Q: What does ML-DFT (r2SCAN) give for CaSrGe (010) (Pnma)?
A: The ionization potential is 2.90 eV.

Task: estimate the ML-r2SCAN+U result for Ba₇ZrTa₁₆O₄₈ (013̄) (P1).
Answer: ionization potential 4.27 eV